Estimates, from a fitted model

Columns: ML-estimated formation enthalpy [eV per atom]; ML-estimated thermal conductivity k [W/(m K)]; ML-estimated Debye temperature θ_D [K]; ML-estimated polycrystalline shear modulus [GPa]
ErTc₂: -0.22, 14.8, 245, 43.3
Mg₁.₇₁Fe₁.₂₉O₄: -2.4, 8.1, 625, 75
Si₃In₄ (space group P6₃/m, #176): 0.05, 4.75, 242, 27.4
TaCI5Br4: -0.30, 0.67, 102, 5.4
BiFe3B4O12 (space group R32): -2.1, 4.84, 492, 55
Ca₄ZnO₆: -2.8, 3.13, 523, 63
Pt₁₆O₇: -0.14, 25.4, 224, 50.1
Ba₂O₃: -2.5, 1.62, 274, 29.6